Estimated by a model fitted to DFT

ML-estimated r²SCAN+rVV10 predicts that Fm-3m Pd(100) on Fm-3m Rh(110) has a work of separation of 3.82 J/m². ML-estimated r²SCAN+rVV10 predicts that TaRu (110)/WC (10-11) has a work of separation of 5.4 J/m². ML-estimated r²SCAN+rVV10 predicts that RbCl (100)/RuIn3 (001) has a work of separation of 0.27 J/m². ML-estimated r²SCAN+rVV10 gives Ga(010) on Pb-ended PbTiO3(100) (tetragonal perovskite structure) (remark: this method failed a lab check: a work of adhesion's change between two substrates) a work of separation of 0.55 J/m². ML-estimated r²SCAN+rVV10 predicts that Ag (111)/ErAs (100) has a work of separation of 1.39 J/m². ML-estimated r²SCAN+rVV10 predicts that Fm-3m NaI(100) on P4/nmm LaOF(001) has a work of separation of 0.61 J/m². ML-estimated r²SCAN+rVV10 gives Pd (111)/TaTe2 (20-1) a work of separation of 1.75 J/m². ML-estimated r²SCAN+rVV10 predicts that Zr3Te (101)/BiTi8O7 (010) has a work of separation of 1.8 J/m².